Surrogate-model predictions

a film of Cu(100) (Fm-3m) on Rh(110) (Fm-3m) was studied in ML-estimated r2SCAN+rVV10, where its work of separation equals 3.71 J/m².

a film of ThN(100) (Fm-3m) on TiTc(110) (Pm-3m) was studied in ML-estimated r2SCAN+rVV10, where its work of separation equals 2.56 J/m².

a film of BaSrTi2O6(100) (I4mm) [perovskite (110)] on Si3N4(10-10) (P31c) was studied in ML-estimated r2SCAN+rVV10, where its work of separation equals 2.37 J/m².

a film of BAs(110) (F-43m) on La2O3(110) (Ia-3) was studied in ML-estimated r2SCAN+rVV10, where its work of separation equals 0.76 J/m².

Within ML-estimated r2SCAN+rVV10, Pm-3m FeNi3(100) on Fm-3m Cs2PbCl6(100) (remark: this method failed a lab check: work of separation) is found to have a work of separation of 0.56 J/m².

a film of TaRu(101) (P4/mmm) on SrNbO3(010) (Pnma) was studied in ML-estimated r2SCAN+rVV10, where its work of separation equals 2.8 J/m².

Within ML-estimated r2SCAN+rVV10, C2/m Pt3Si(11-1) on Pm-3m PrHg(111) is found to have a work of separation of 3.48 J/m².

a film of CoSi(100) (P213) on Nb3Sn(110) (Pm-3n) was studied in ML-estimated r2SCAN+rVV10, where its work of separation equals 4.6 J/m².

CuPd(110) on LiF(001) (rock salt structure) was studied in ML-estimated r2SCAN+rVV10 (remark: this method failed a lab check: a work of adhesion's change between two substrates), where its work of separation equals 0.44 J/m².

Within ML-estimated r2SCAN+rVV10, a film of Au(111) (Fm-3m) on Ti5Se4(110) (I4/m) is found to have a work of separation of 1.34 J/m².

a film of FeRh(110) (Pm-3m) on GeTe(100) (Fm-3m) was studied in ML-estimated r2SCAN+rVV10 (remark: this method failed a lab check: work of separation), where its work of separation equals 1.99 J/m².

a film of MoB(001) (I41/amd) on AuSn(10-10) (P63/mmc) was studied in ML-estimated r2SCAN+rVV10, where its work of separation equals 1.76 J/m².

R-3m CuRhO2(01-12) on I-42m Cu2CdSnTe4(001) was studied in ML-estimated r2SCAN+rVV10, where its work of separation equals 0.87 J/m².

Within ML-estimated r2SCAN+rVV10, Pnma Sb2S3(100) on P-4m2 Si3Ge(110) [diamond structure (100)] is found to have a work of separation of 1.04 J/m².

Within ML-estimated r2SCAN+rVV10, a film of LiH(100) (Fm-3m) on Rb2S(111) (Fm-3m) is found to have a work of separation of 0.22 J/m².

Within ML-estimated r2SCAN+rVV10, a film of CaAg(111) (Cmcm) on Ta2Si(101) (I4/mcm) is found to have a work of separation of 2.11 J/m².

Within ML-estimated r2SCAN+rVV10, a film of HfH2(112) (I4/mmm) on SbI3(10-11) (R-3) (remark: this method failed a lab check: work of separation) is found to have a work of separation of 1.34 J/m².

a film of Nb3Al2C(110) (P4132) on V3Sb(110) (Pm-3n) was studied in ML-estimated r2SCAN+rVV10, where its work of separation equals 5.4 J/m².

Within ML-estimated r2SCAN+rVV10, a film of ZrSi2(010) (Cmcm) on NaMgF3(010) (Pnma) (remark: this method failed a lab check: work of separation) is found to have a work of separation of 1.43 J/m².

Within ML-estimated r2SCAN+rVV10, R-3c NdAlO3(10-14) on Fm-3m CaF2(110) is found to have a work of separation of 1.27 J/m².

Within ML-estimated r2SCAN+rVV10, P63/mmc Mg(0001) on R-3m Y2C(10-14) is found to have a work of separation of 1.28 J/m².

Within ML-estimated r2SCAN+rVV10, a film of LaMg3(111) (Fm-3m) on AgGaSe2(101) (I-42d) (remark: this method failed a lab check: work of separation) is found to have a work of separation of 2.31 J/m².

Within ML-estimated r2SCAN+rVV10, Pnnm Pd2B(010) on P63/mcm Zr5Si3(10-11) is found to have a work of separation of 3.64 J/m².

a film of YB4(100) (P4/mbm) on CaMg2N2(0001) (P-3m1) was studied in ML-estimated r2SCAN+rVV10 (remark: this method failed a lab check: work of separation), where its work of separation equals 1.25 J/m².